Approximate values: calculated results with some random noise added.

Density functional theory with approximate r²SCAN+rVV10 puts the unrelaxed work of separation for the Cr(110)/single-layer PtSe$_2$ contact (remark: the sheet didn't stay whole) at about 1.5 J/m².
Approximate r2SCAN meta-GGA upper bound on the migration barrier (in all three dimensions) for migration of the titanium interstitial in gallium nitride (GaN) (charge state +2, unpaired electrons: 2) (remark: If the spin changes on the way, to 0 unpaired electrons, the barrier in r2SCAN could be as low as 1.26 eV; If the spin changes on the way, to 0 unpaired electrons, the barrier in HSE06 could be as low as 1.52 eV): about 2.3 eV.
The short answer is that the approximate r2SCAN meta-GGA top of the highest hop in which the guest moves for vacancy-mediated silver diffusion on the titanium sublattice in titanium nitride (TiN) is about 0.53 eV.
Approximate r²SCAN+rVV10 with HSE06 band edges predicts the electron barrier from the lower sheet into the upper for the PtS$_2$/W$_{0.25}$Mo$_{0.75}$Se$_2$ vdW heterojunction to be about -0.54 eV.
Approximate HSE06 hybrid DFT binding energy (positive if they attract) (between neutral defects) for the Sn$_{Si}$–N$_{i}$ complex in silicon (Si): about 0.85 eV.
Going by approximate r2SCAN meta-GGA, the migration barrier (in all three dimensions) for vacancy-mediated titanium diffusion on the molybdenum sublattice in molybdenum (Mo) should be about 1.2 eV.
Evaluating the migration barrier (in all three dimensions) for Ca migration by the interstitial mechanism in C (Fd-3m, diamond-cubic, charge +2, unpaired electrons: 2) (remark: In r2SCAN a form with the displaced host atom further from the guest, or the host further rearranged, lies up to 0.6 eV below the lowest compact form; If the spin changes on the way, to 0 unpaired electrons, the barrier in r2SCAN could be as low as 2.29 eV, or lower if opposite spins part; If the spin changes on the way, to 0 unpaired electrons, the barrier in HSE06 could be as low as 2.50 eV, or lower if opposite spins part) with approximate r2SCAN meta-GGA gives 2.22 eV.
We report the approximate HSE06 hybrid DFT binding energy (positive if they attract) (between neutral defects) for the As$_{Si}$–H$_{i}$ complex in quartz (silica) (P3$_2$21, no. 154) as 4.25 eV.
With the approximate r2SCAN meta-GGA functional, the transition level above valence band (+2/+1) for Se on P's site next to Sn on In's site in zinc-blende InP (F-43m) works out to 1.0 eV.
What does approximate HSE06 hybrid DFT give for the binding energy (positive if they attract) (between neutral defects) of the O$_{N}$–Vac$_{Al}$ complex in aluminum nitride (AlN) (remark: v_Al can rearrange into a lower defect)? 5.5 eV.
The top of the highest hop in which the guest moves obtained with approximate HSE06 hybrid DFT for vacancy-mediated fluorine diffusion on the oxygen sublattice in magnesium oxide (MgO) (charge state +1) (remark: At the highest saddle the closed shell isn't the lowest electronic state) is 3.39 eV.
Approximate r²SCAN with HSE06 band edges predicts the electron barrier for Ti$_2$Ga$_3$/Cd$_2$SeTe(110) (remark: this method failed its lab check) to be about -0.1 eV.
The approximate r²SCAN with HSE06 band edges data give the electron barrier for ZrGa on ZnO(000-1) (remark: this method failed its lab check) as -0.30 eV.
The approximate r2SCAN meta-GGA prediction for the transition level above valence band (0/-1) of Al on Ga's site next to Fe on Ga's site in beta-Ga2O3 (C2/m) is about 3.3 eV.
In the case of the Ca$_{Zr}$–F$_{i}$ complex in monoclinic zirconia (P2$_1$/c, no. 14) (remark: Ca_Zr–F_i(-1) can rearrange into a lower defect; the host may rearrange around Ca_Zr–F_i(-1); Ca_Zr–F_i can rearrange into a lower defect; the host may rearrange around Ca_Zr(0); the host may rearrange around F_i(0); F_i can rearrange into a lower defect), the binding energy (positive if they attract) (between neutral defects) from approximate HSE06 hybrid DFT is about 0.37 eV.
Density functional theory with approximate HSE06 hybrid DFT puts the migration barrier (in all three dimensions) for migration of the bromine interstitial in aluminum arsenide (AlAs) (charge state -1) at about 1.07 eV.
